Predictions of a model fitted to DFT for real and hypothetical materials (not first-principles results).

monoclinic Ag3 Cr1 F6 (P2_1/c, No. 14) by ML-r²SCAN → second-order elastic constant C11 77 GPa